compound, functional, remark, W_sep [J/m2]
B-terminated ZrB2(0001) covered by Cu(001), ML-r2SCAN+rVV10, this method failed a lab check, 4.29
CuZn(110) on PbO(001) (litharge structure), ML-r2SCAN+rVV10, this method failed a lab check, 0.53